README: all listed values are machine-learned estimates of what the stated method would give and should not be cited as calculations or measurements. Some random noise has been added.

If estimated r2SCAN is used for the Mo/Si (110) interface with vanadium at an interstitial site (remark: an idealized interface), the resulting segregation energy (best interface site versus semiconductor bulk, negative values favour pile-up) is about -2.3 eV.
If estimated r2SCAN is used for the TaRu (relaxed from COD 1523017)/Ge (100) interface with titanium at an interstitial site (remark: an idealized interface), the resulting segregation energy (energy change on moving the dopant from inside the semiconductor to its most stable interface site) is -1.9 eV.
The estimated r2SCAN interfacial segregation energy for a substitutional bismuth atom placed at the VSi2-on-Ge (111) interface (remark: an idealized interface) is -0.9 eV.
If you need the minimum segregation energy (interface minus semiconductor interior, at the most favourable site) for bismuth at a site normally held by Si at the buried interface of Cu-covered Si (111) (remark: an idealized interface), estimated r2SCAN gives -1.16 eV.
For a single hafnium interstitial at the buried interface of Er (hcp)-covered Si (111) (remark: an idealized interface), we find the estimated r2SCAN segregation energy (negative when the best interface site is more stable than a site inside the semiconductor) to be about -0.78 eV.
[estimated r2SCAN] The dopant segregation energy (positive if the dopant prefers the semiconductor interior to every interface site) for selenium substituting for Si at the boundary between SiGe (110) and a film of ZrGe (remark: an idealized interface) is -1.93 eV.
For boron on a host lattice site where LaGe meets Si (110) (remark: an idealized interface), the estimated r2SCAN best-site segregation energy is -1.2 eV.
Estimated r2SCAN bulk-to-interface segregation energy for the Mg/Si (110) interface with the fluorine interstitial (remark: an idealized interface): about -3.2 eV.
For the interfacial segregation energy of a single sulfur interstitial at the interface of Au on Si (111) (remark: an idealized interface), estimated r2SCAN yields -1.7 eV.
Going by estimated r2SCAN, the energy of segregation (dopant at the optimal interface site minus dopant in the semiconductor) for substitutional tellurium at the interface that Si (110) forms with ZrVSi (remark: an idealized interface) should be about -2.4 eV.
[estimated r2SCAN] The segregation energy (energy change on moving the dopant from inside the semiconductor to its most stable interface site) for the Zn_i defect in the interfacial region of LaSe/Si (111) (remark: an idealized interface) is -2.4 eV.
